Properties predicted by machine learning for known or invented materials.

compound  symmetry  functional  estimated bandgap energy [eV]
BaNb6O7  Cmmm  ML-r2SCAN meta-GGA  0.00
BiPt5Y10  I4mm  ML-r2SCAN meta-GGA  0.00
CN4Ti4Zr  P63mc  ML-r2SCAN meta-GGA  0.00
Cs2CoP4Se6O6  P1  ML-r²SCAN+U  2.33